Estimates for ideal, clean interfaces

crystal  functional  remark  work of separation [J m⁻²]
I4/mmm MoSi2(101) on I4/mmm VNi3(101)  ML-r²SCAN+rVV10  -  4.7
Pnma Ca2SiO4 (010) on top of Pnna BiNbO4 (010)  ML-r²SCAN+rVV10  -  1.4
Pm-3m NbRh3 (110) on top of F-43m BeS (110)  ML-r²SCAN+rVV10  this method failed a lab check: work of separation  1.8
Pm-3m NdZn (110) on top of Pnna GeAsSe (001)  ML-r²SCAN+rVV10  this method failed a lab check: work of separation  1.5
P63/mmc Mg(10-11) on Pm-3m MgAu(100)  ML-r²SCAN+rVV10  -  2.4
Immm Na2PtO2 (001) on top of P4_12_12 TeO2 (101)  ML-r²SCAN+rVV10  -  1
P4_2/mnm MgH2 (100) on top of Pnma SnS (100)  ML-r²SCAN+rVV10  -  0.2
I4/mcm Mo2B (001) on top of Pm-3m CuAu3 (100)  ML-r²SCAN+rVV10  -  4.4
P6_3/mmc Ti3SiC2 (0001) on top of R-3m Bi2Te3 (0001)  ML-r²SCAN+rVV10  this method failed a lab check: work of separation  2.6
Fm-3m YP(100) on Fm-3m Rh(111)  ML-r²SCAN+rVV10  -  2.9
R3m NiS (11-20) on top of P-42_1c Pd4S (110)  ML-r²SCAN+rVV10  -  2.3
I4_122 CdAs2 (100) on top of Pnma BaH2 (001)  ML-r²SCAN+rVV10  -  0.9
P4/mmm MnPd (110) on top of Pm-3m PrHg (110)  ML-r²SCAN+rVV10  -  2.4
C2/m Sr2Ru3O10 (10-1) on top of Fm-3m Al (100)  ML-r²SCAN+rVV10  -  3.9
P6_3/mmc Re (10-11) on top of Cmcm Fe3Al2Si4 (010)  ML-r²SCAN+rVV10  -  4.2
P2_1/c MoO2 (10-1) on top of R-3m Bi4Se3 (0001)  ML-r²SCAN+rVV10  -  0.4